Machine-learning estimates, not calculations

[ML-estimated HSE06 hybrid DFT] monoclinic HfO2 (P21/c), As on O's site next to interstitial F (remark: shallow levels aren't counted): transition level ε(+6/+4) measured from the VBM = 1 eV
[estimated HSE06 hybrid DFT] beta-trisilicon tetranitride, (Cd_{Si}–C_{N}) defect complex (remark: shallow levels aren't counted): transition level ε(+1/0) measured from the VBM = 1.05 eV